Crystal & Functional & Remark & W_sep [J/m2] \\
\hline
W (110) (Im-3m)/Fe (100) (Im-3m) stack & ML-r²SCAN+rVV10 & this method failed a lab check & 4.9 \\
R32 Ga7Te10(01-12) on R-3m Ba3Nb2O8(01-12) & ML-r²SCAN+rVV10 & this method failed a lab check & 0.7 \\
InSe (0001) (R3m)/LiZnN (110) (F-43m) stack & ML-r²SCAN+rVV10 & this method failed a lab check & 0.4 \\
P-421c Pd4S(110) on Fm-3m Xe(111) & ML-r²SCAN+rVV10 & this method failed a lab check & 0.4 \\